At the ML-DFT (r2SCAN) level, Nb2Rh2GaBi (I-42d) shows a DOS effective mass m*_DOS (holes) of 1.51 mₑ.
According to ML-DFT (r2SCAN), Na3IO5 (Cmcm) has a DOS effective mass m*_DOS (holes) of 10.1 mₑ.
At the ML-r²SCAN+rVV10 level, C12H32S2Zn4 (P-1) shows a DOS effective mass m*_DOS (holes) of 6.3 mₑ.
According to ML-r²SCAN+rVV10, Cs4Sr2Zn2Sn3S11 (C2) has a DOS effective mass m*_DOS (holes) of 6.1 mₑ.
According to ML-DFT (r2SCAN), SrGeN2 (I-42d) has a DOS effective mass m*_DOS (holes) of 1.31 mₑ.
At the ML-r²SCAN+rVV10 level, Sr2CaS3 (Immm) shows a DOS effective mass m*_DOS (holes) of 1.53 mₑ.
According to ML-DFT (r2SCAN), RuSSe (P213) has a DOS effective mass m*_DOS (holes) of 5.8 mₑ.
According to ML-r²SCAN+U, Ag3CoV2O8 (C2/c) has a DOS effective mass m*_DOS (holes) of 6.5 mₑ.
At the ML-r²SCAN+rVV10 level, Zn(ClO4)2 (R-3) shows a DOS effective mass m*_DOS (holes) of 15.6 mₑ.
According to ML-r²SCAN+rVV10, RuSeS3 (Pnma) has a DOS effective mass m*_DOS (holes) of 1.90 mₑ.
At the ML-DFT (r2SCAN) level, ZnCuGeBr3F3 (P42/mnm) shows a DOS effective mass m*_DOS (holes) of 2.38 mₑ.
At the ML-r²SCAN+U level, Mo3O2F4 (P21) shows a DOS effective mass m*_DOS (holes) of 10.4 mₑ.
According to ML-r²SCAN+U, CsKFe9(AsO4)6F2 (P-1) has a DOS effective mass m*_DOS (holes) of 16.9 mₑ.
According to ML-DFT (r2SCAN), K2Li3InS4 (Ibam) has a DOS effective mass m*_DOS (holes) of 2.54 mₑ.
According to ML-r²SCAN+rVV10, CsKMgHgCl6 (P21/c) has a DOS effective mass m*_DOS (holes) of 7.3 mₑ.
At the ML-r²SCAN+U level, Li2BiCl4 (C2/c) shows a DOS effective mass m*_DOS (holes) of 4.3 mₑ.
According to ML-DFT (r2SCAN), Na4CaO3 (Cc) has a DOS effective mass m*_DOS (holes) of 14.1 mₑ.
At the ML-r²SCAN+U level, BaVF4 (Cmcm) shows a DOS effective mass m*_DOS (holes) of 30.4 mₑ.
According to ML-r²SCAN+rVV10, C2H6Rb3O8Cr (P-1) has a DOS effective mass m*_DOS (holes) of 18.0 mₑ.
According to ML-r²SCAN+U, Re2O2(PO4)(P2O7) (P21/c) has a DOS effective mass m*_DOS (holes) of 8.0 mₑ.
According to ML-DFT (r2SCAN), CaSr2F6 (R-3) has a DOS effective mass m*_DOS (holes) of 16.9 mₑ.
According to ML-r²SCAN+rVV10, Ag3Co(NH3)2(CN)6 (C2/c) has a DOS effective mass m*_DOS (holes) of 5.5 mₑ.
At the ML-DFT (r2SCAN) level, KRbSc2As2O7 (P4/mmm) shows a DOS effective mass m*_DOS (holes) of 4.0 mₑ.
According to ML-r²SCAN+rVV10, Fr6KRb2H9 (I-4) has a DOS effective mass m*_DOS (holes) of 1.44 mₑ.